{"compound": "amorphous Mo84Bi16 oxide", "method": "ML-r2SCAN+rVV10", "remark": "a learned potential made the glass", "energy of formation ΔE_f [eV/atom]": -2.18}
{"compound": "amorphous Ti54La25Ge21 oxide", "method": "ML-r2SCAN+rVV10", "remark": "a learned potential made the glass", "energy of formation ΔE_f [eV/atom]": -3.12}
{"compound": "amorphous Si48B33Ge13Sr6 oxide", "method": "ML-r2SCAN+rVV10", "remark": "a learned potential made the glass", "energy of formation ΔE_f [eV/atom]": -2.68}
{"compound": "non-crystalline Ge–Sb–Se (25 at.% Ge, 34 at.% Sb and 41 at.% Se)", "method": "ML-r2SCAN+rVV10", "remark": "a learned potential made the glass", "energy of formation ΔE_f [eV/atom]": -0.06}
{"compound": "non-crystalline Ge–As–Te–Se (26 at.% Ge, 18 at.% As, 17 at.% Te and 39 at.% Se)", "method": "ML-r2SCAN+rVV10", "remark": "a learned potential made the glass", "energy of formation ΔE_f [eV/atom]": -0.06}
{"compound": "non-crystalline hafnium silicon oxide (Si/(Hf+Si) = 0.36)", "method": "ML-r2SCAN+rVV10", "remark": "a learned potential made the glass", "energy of formation ΔE_f [eV/atom]": -3.42}
{"compound": "amorphous In43Sn42Al15 oxide", "method": "ML-r2SCAN+rVV10", "remark": "a learned potential made the glass", "energy of formation ΔE_f [eV/atom]": -1.97}
{"compound": "non-crystalline InYSiZnOx (In:Y:Si:Zn = 41:30:18:11)", "method": "ML-r2SCAN+rVV10", "remark": "a learned potential made the glass", "energy of formation ΔE_f [eV/atom]": -2.65}
{"compound": "non-crystalline Ge–Sb–Te–S (18 at.% Ge, 1 at.% Sb, 76 at.% Te and 5 at.% S)", "method": "ML-r2SCAN+rVV10", "remark": "a learned potential made the glass", "energy of formation ΔE_f [eV/atom]": 0.06}
{"compound": "non-crystalline La-Al-O-N (cation ratio La:Al = 81:19, N/(N+O) = 0.09)", "method": "ML-r2SCAN+rVV10", "remark": "a learned potential made the glass", "energy of formation ΔE_f [eV/atom]": -3.38}
{"compound": "amorphous Si69Mg31 oxynitride with 65% N", "method": "ML-r2SCAN+rVV10", "remark": "a learned potential made the glass", "energy of formation ΔE_f [eV/atom]": -1.74}
{"compound": "non-crystalline Ge–Se–S (25 at.% Ge, 40 at.% Se and 35 at.% S)", "method": "ML-r2SCAN+rVV10", "remark": "a learned potential made the glass", "energy of formation ΔE_f [eV/atom]": -0.16}
{"compound": "non-crystalline silicon tellurium oxide (Te/(Si+Te) = 0.32)", "method": "ML-r2SCAN+rVV10", "remark": "a learned potential made the glass", "energy of formation ΔE_f [eV/atom]": -2.35}
{"compound": "a-Fe–Bi–B (63 at.% Fe, 11 at.% Bi and 26 at.% B)", "method": "ML-r²SCAN", "remark": "a learned potential made the glass", "energy of formation ΔE_f [eV/atom]": 0.13}
{"compound": "amorphous Al50Mo30Mg20 oxide", "method": "ML-r2SCAN+rVV10", "remark": "a learned potential made the glass", "energy of formation ΔE_f [eV/atom]": -2.83}
{"compound": "non-crystalline As–Te–Se–S (3 at.% As, 43 at.% Te, 2 at.% Se and 52 at.% S)", "method": "ML-r2SCAN+rVV10", "remark": "a learned potential made the glass", "energy of formation ΔE_f [eV/atom]": 0.13}
{"compound": "non-crystalline Si–As–Se (13 at.% Si, 27 at.% As and 60 at.% Se)", "method": "ML-r2SCAN+rVV10", "remark": "a learned potential made the glass", "energy of formation ΔE_f [eV/atom]": -0.17}
{"compound": "amorphous La66Y27Sr7 oxide", "method": "ML-r2SCAN+rVV10", "remark": "a learned potential made the glass", "energy of formation ΔE_f [eV/atom]": -3.64}
{"compound": "a-Co–Zr–W–P (66 at.% Co, 9 at.% Zr, 9 at.% W and 16 at.% P)", "method": "ML-r²SCAN", "remark": "a learned potential made the glass", "energy of formation ΔE_f [eV/atom]": -0.15}
{"compound": "non-crystalline LaSiOx (La:Si = 51:49)", "method": "ML-r2SCAN+rVV10", "remark": "a learned potential made the glass", "energy of formation ΔE_f [eV/atom]": -3.45}
{"compound": "non-crystalline HfPbOx (Hf:Pb = 64:36)", "method": "ML-r2SCAN+rVV10", "remark": "a learned potential made the glass", "energy of formation ΔE_f [eV/atom]": -3.02}
{"compound": "a-Fe–Al–B (53 at.% Fe, 27 at.% Al and 20 at.% B)", "method": "ML-r²SCAN", "remark": "a learned potential made the glass", "energy of formation ΔE_f [eV/atom]": -0.05}
{"compound": "non-crystalline Ge–Te–Se (50 at.% Ge, 28 at.% Te and 22 at.% Se)", "method": "ML-r2SCAN+rVV10", "remark": "a learned potential made the glass", "energy of formation ΔE_f [eV/atom]": -0.01}
{"compound": "non-crystalline Al-Lu-Sr-Hf-O-N (cation ratio Al:Lu:Sr:Hf = 49:22:16:13, N/(N+O) = 0.35)", "method": "ML-r2SCAN+rVV10", "remark": "a learned potential made the glass", "energy of formation ΔE_f [eV/atom]": -2.69}